formula	space group	system	theory	remark	result
AgO$_3$Ta	R$\bar{3}$c, #167	Ga$_{\mathrm{Ta}}$ defect	ML-r2SCAN with HSE06 band edges	further charges may be stable	(0/−) charge transition level above the VBM 0.51 eV
As$_2$OSSr$_5$	P4/mmm, #123	-	ML-DFT-r2SCAN	-	static k value 26.9
Fe(110) in contact with C40-structured TaSi$_2$(0001)	-	-	ML-r2SCAN+rVV10	this method failed a lab check	work of separation 4.77 J/m^2
ZrRe on amorphous SiO2	-	-	ML-DFT-r2SCAN	a learned potential made the glass	work of adhesion W$_{ad}$ for rigid separation 2.60 J/m^2
Al$_{16}$HfLa$_3$NpSc$_3$	R3m, #160	-	ML-DFT-r2SCAN	-	ω$_p$ 2.37 eV
P6$_3$/mmc Os(10$\bar{1}$0) grown on R3m NiO(11$\bar{2}$0)	-	-	ML-r2SCAN+rVV10	this method failed a lab check	work of separation 3.07 J/m^2
monolayer InSe on Pd(111)	-	-	ML-r2SCAN+rVV10	-	work of adhesion W$_{adh}$ for rigid separation 1.16 J/m^2
AlAs$_8$SbSiSnTe$_6$	R3, #146	-	ML-DFT-r2SCAN	-	electronic part of the relative permittivity at the r²SCAN level 12.1
Hf	Im$\bar{3}$m, #229	dilute-limit W incorporation	ML-DFT-r2SCAN	-	heat of solution ΔH$_{sol}$ from the pure element 1.06 eV
CsNaPaS$_3$	P2$_1$/m, #11	F$_{\mathrm{S}}$ defect	ML-r2SCAN with HSE06 band edges	further charges may be stable	(+/0) charge transition level above the VBM 1.45 eV
Fe2Ge2O7	C2/c	(100) surface	ML-DFT-r2SCAN	-	ionization potential (IP) 7.49 eV
Na$_2$PdSe$_2$	Cmc2$_1$, #36	-	ML-r2SCAN+rVV10	-	average lattice thermal conductivity κ$_L$ at 300 K without isotope scattering (Boltzmann transport equation, r2SCAN) 1.84 W m-1 K-1